All values below are estimates from a machine-learned model of what the named method would give, not calculations or measurements. Some random noise has been added.

With ML-predicted hybrid DFT (HSE06), the association energy (neutral pair from neutral constituents, positive if bound) for a S–Br defect pair (S<sub>O</sub>–Br<sub>O</sub>) in beta-Ga<sub>2</sub>O<sub>3</sub> (C2/m) is about -1.29 eV.
Within the ML-predicted hybrid DFT (HSE06) approximation, the E_bind for neutral defects (positive = bound) for a nearest-neighbor Si(Se)–La(W) pair in 2H-tungsten diselenide takes the value 0.3 eV.
For reference, the ML-predicted hybrid DFT (HSE06) binding energy for an extra Li atom on the monolayer adjacent to substitutional Ag on the W site in ML WSe₂ (remark: all defects neutral) is 2.19 eV.
This section concerns Sn incorporated on the Cu sublattice next to S incorporated on the O sublattice in cuprite dicopper oxide, whose binding energy (positive if they attract) (between neutral defects) in ML-predicted hybrid DFT (HSE06) is -0.3 eV.
